Estimates from a network trained on simulations for known or invented materials.

Within ML-r2SCAN+rVV10 with HSE06 band edges, the Re(0001)–1L-PbI2 interface (remark: this method failed a lab check) is found to have an electron barrier of -0.1 eV.

Within ML-HSE06 + spin-orbit coupling, the MgTe0.5625S0.4375/Ga0.125In0.875As heterojunction, coherently strained to (110)-oriented InAs (remark: this method failed a lab check) is found to have an electron barrier from the first layer into the second of -1.6 eV.

Within ML-r2SCAN+rVV10, a (010)-oriented surface of Fe3Ta (Immm) is found to have a work function of 4.8 eV.

the largely disordered ZrRh/a-HfO2 interface was studied in ML-DFT-r2SCAN (remark: a learned potential made the glass), where its unrelaxed work of separation equals 3.8 J/m².

Within ML-DFT-r2SCAN, BeZnSe2 (P4_122) is found to have an electronic permittivity of 6.0.

Within ML-DFT-r2SCAN, Ir2Co11Fe5Ga3Ti3 (I-42m) is found to have a plasma frequency of 3.4 eV.

Within ML-r2SCAN with HSE06's shift, amorphous (SiO2)0.5(PbO)0.22(ZrO2)0.17(SrO)0.11 (remark: a learned potential made the glass; this method failed a lab check) is found to have an estimated Tauc gap of 4.6 eV.

Within ML-r2SCAN+rVV10, PbGa3InCs2Se7 (P2_1/m) is found to have a mean electron mass of 0.6 electron masses.